Estimated by a model fitted to DFT

Compound	Functional	Remark	Work of separation [J/m2]
P63/mcm Y5Ge3(10-10) on P4/nmm ThOTe(001)	surrogate r2SCAN+rVV10	this method failed a lab check: work of separation	1.23